# Approximate values from a learned model for known or invented materials (not simulated directly)

Q: What does ML-DFT (r2SCAN) give for KNaZrSeS$_2$ (space group No. 11)?
A: The vibrational free energy at 100 K is 26.4 meV/atom.

Task: estimate the ML-r2SCAN+rVV10 shifted to the HSE06 gap result for CsTaGeS$_6$ (space group No. 14).
Answer: direct absorption coefficient at 589 nm 0.1 per μm

Task: estimate the ML-DFT (r2SCAN) result for AgCuZrSe3 (space group P21/m).
Answer: VB1–VB2 splitting in the spin channel of the VBM 0.128 eV

Task: estimate the ML-DFT (r2SCAN) result for V$_5$Cr$_4$Ga (space group No. 123).
Answer: crystallographic density D$_x$ 6.75 g/cm^3